# Values estimated by a neural network for materials that may not exist (not first-principles results)

ML-r2SCAN meta-GGA run on Sc2AgGe2 (P4/mbm), neutral Sc vacancy, Sc-rich finished: formation enthalpy = 3.1 eV
ML-r2SCAN meta-GGA run on Y5O4 (I4/m), neutral Y vacancy, Y-rich finished: formation enthalpy = 1.1 eV